ML-r2SCAN+rVV10 predicts that La3ZnCl3 in No. 221 has an estimated E_gap with SO coupling of 0.02 eV.

ML-r2SCAN with spin–orbit coupling predicts that FrBe2(BO3)F2 in No. 2 has a spin splitting ΔEVB of 0.02 meV.

ML-r2SCAN+rVV10 gives AsTe2 in No. 5 a frequency of the highest longitudinal optical (LO) mode at the Γ point of 218 cm^-1.

ML-DFT-r2SCAN predicts that Sc6SnGeAs4 in No. 2 has an ε″ (interband, 1.5 eV) of 15.3.

ML-DFT-r2SCAN gives SrCuF5 in No. 74 a splitting between the top valence band and the next same-spin band of 0.105 eV.

ML-r2SCAN+rVV10 with HSE06 band edges gives Te-site Se (SeTe) in MgCdTe2 in No. 160 (at the defect's most favorable μ limit) (remark: further charges may be stable) a defect formation energy ΔHD,q (q = +1, EF = EV) of 0.62 eV.

ML-DFT-r2SCAN predicts that YTaNi3Rh3 in No. 123 has a minimum unscreened plasma frequency of 3.27 eV.

ML-r2SCAN+rVV10 predicts that VGaBiP3 in No. 156 has a bare Drude plasma energy of 2.65 eV.

ML-DFT-r2SCAN predicts that MgCu7Sb32Pd24W16 in No. 115 has an ε″ (interband, 0.5 eV) of 37.8.

ML-DFT-r2SCAN predicts that Na2Be2Ge2O7 in No. 34 has a maximum thickness-shear electromechanical coupling coefficient k² of 2.2 %.

ML-r2SCAN with spin–orbit coupling gives Cs2AsH in No. 62 a r2SCAN band gap with spin-orbit coupling of 1.36 eV.

ML-DFT-r2SCAN gives Sc2Ag2In in P4/mbm an ε″ (interband, 3 eV) of 11.0.

ML-r2SCAN+U+rVV10 shifted to the HSE06 gap gives MnH2Br6 in No. 15 a refractive index at a wavelength of 589 nm of 1.82.

ML-DFT-r2SCAN predicts that Hf4ON3 in Pm-3m has a cohesion energy calculated with SO coupling of 7.12 eV atom⁻¹.

ML-r2SCAN with spin–orbit coupling predicts that Mg2Cd2PbO5 in No. 7 has a r2SCAN band gap with spin-orbit coupling of 1.74 eV.

ML-DFT-r2SCAN predicts that SrScO(AsO4) in No. 15 has an average LO phonon energy of 57.4 meV.